ML-HSE06 gives MnV4O12 [C2] an optical permittivity ε_opt of 4.45.

ML-r²SCAN predicts that the (100) surface of monoclinic Sc3PC3 [C2/m, monoclinic] has a WF of 3.61 eV.

ML-HSE06+SOC gives a zinc selenide/In0.6875Ga0.3125As0.125P0.875 heterostructure on a (110) Ge substrate (remark: this method failed a lab check) a valence band lineup (ZnSe measured from In0.6875Ga0.3125As0.125P0.875) of -0.67 eV.

ML-r²SCAN gives amorphous In61Zn27Zr12 oxide (remark: a learned potential made the glass) a static dielectric constant ε_0 of 16.7.

ML-r²SCAN gives the Al–Zr exchange defect in cubic Zr3Al3N [Fd-3m, cubic] (charge: 0) a site-exchange energy for two neighboring atoms of 2.95 eV.

ML-r2SCAN+rVV10 gives melt-quenched amorphous 48.8SiO2·19Nb2O5·32.1MgO (remark: a learned potential made the glass) a material density of 3.40 g/cm³.

ML-r2SCAN+rVV10 gives melt-quenched amorphous Ti0.66Si0.34O0.8N0.8 (remark: a learned potential made the glass) a material density of 3.68 g/cm³.

ML-r²SCAN gives rhombohedral molybdenum(VI) oxide [R3m, rhombohedral] an optical permittivity ε_opt of 5.12.

ML-r2SCAN+rVV10 predicts that orthorhombic CuPS [Pbcn, orthorhombic] has an incompressibility of 93 GPa.

ML-r²SCAN predicts that the (100) surface of cubic IrGa [P213, cubic] (from the bulk band edges) has an IP of 4.73 eV.

ML-r²SCAN gives tetragonal Ni5Cu2Sb [I4/mmm, tetragonal] an electrical resistivity at 300 K of 12.6 micro-ohm cm.

ML-RPBE gives the (211) surface of orthorhombic SrIn2GeO6 [Fdd2, orthorhombic] a H adsorption energy (RPBE) of -0.69 eV.

ML-r2SCAN+U predicts that tetragonal Mn4SeO7 [I41md, tetragonal] has an estimated E_g of 0.70 eV.

ML-r2SCAN with HSE06 band edges predicts that Sc2Pt on BP(001) (remark: this method failed a lab check) has an n-SBH of 0.75 eV.

ML-r²SCAN gives orthorhombic BaPt5Ti2 [Immm, orthorhombic] a plasma frequency ω_p of 3.12 eV.

ML-RPBE gives the (11-20) surface of rhombohedral CdAl4Sb4S [R3m, rhombohedral] a N adsorption energy (RPBE) of 0.67 eV.

ML-r2SCAN+rVV10 predicts that orthorhombic BaTb2O4 [Pnma, orthorhombic] (remark: 4f levels left out) has an estimated E_g of 3.74 eV.

ML-r2SCAN with HSE06 band edges predicts that oxygen-site nitrogen in monoclinic Sr2InNbO6 [P21/c, monoclinic] (remark: further charges may be stable) has an acceptor level (0/-) above E_v of 1.93 eV.

ML-r²SCAN gives the (01-12) surface of rhombohedral GdHfN2 [R-3m, rhombohedral] an E_surf of 1.63 J/m².

ML-r²SCAN gives monoclinic Cu2NiGeS4 [C2, monoclinic] a hole effective mass m_p* of 0.94 m_0.

ML-r²SCAN gives the (103) surface of scheelite ytterbium phosphate an E_surf of 0.98 J/m².

ML-r2SCAN+rVV10 gives tetragonal YNi2Ge2 [I4/mmm, tetragonal] an estimated E_g of 0.00 eV.

ML-r²SCAN predicts that monoclinic Cs2ICl5 [P21/m, monoclinic] has a hole effective mass m_p* of 6.0 m_0.

ML-HSE06 gives ScZr11N16 [P-4] an estimated E_g of 0.00 eV.

ML-r²SCAN predicts that beryllium in cobalt at 400 K has a grain boundary segregation free energy of -0.34 eV.

ML-r²SCAN predicts that YPd2Ga [P63/mmc] has an estimated E_g of 0.00 eV.

ML-r²SCAN gives crystalline Au3W/a-SiO2 (remark: a learned potential made the glass) an ideal work of separation with unrelaxed surfaces of 0.41 J/m².

ML-r2SCAN with HSE06's shift gives melt-quenched amorphous In31Mg4Ge20Te45 (remark: a learned potential made the glass; this method failed a lab check) an estimated Tauc bandgap E_g of 0.52 eV.

ML-r2SCAN+rVV10 predicts that the (110) surface of monoclinic Te4O7 [P21/c, monoclinic] has an IP of 6.01 eV.

ML-r²SCAN predicts that CaSc4Zn [P4/mmm] has a ΔH_f of -0.06 eV atom⁻¹.

ML-r2SCAN+rVV10 predicts that cubic zinc sulfide (111)A with an orthorhombic SrGa2Te4 (010) overlayer, coincidence cell 3 (remark: this method failed a lab check) has a work of separation of 0.62 J/m².

ML-r²SCAN gives CdZn/a-ZrO2, with 7 O/nm² at the interface (remark: a learned potential made the glass; this method failed a lab check) a WF_eff of 4.67 eV.